Al4Ba3O9 (P-1) by ML-G0W0 with spin-orbit coupling => predicted band-gap energy 6.43 eV